Task: estimate the ML-DD-RSH-CAM result for Al on Zr's site in Ba6SrZr(BO3)6 [R-3] (remark: further charges may be stable).
Answer: ε(0/-) − Ev 2.14 eV

Task: estimate the ML-r2SCAN result for an isolated Si impurity in hexagonal Ba [P6_3/mmc, #194].
Answer: solution energy relative to the elemental solute -0.30 eV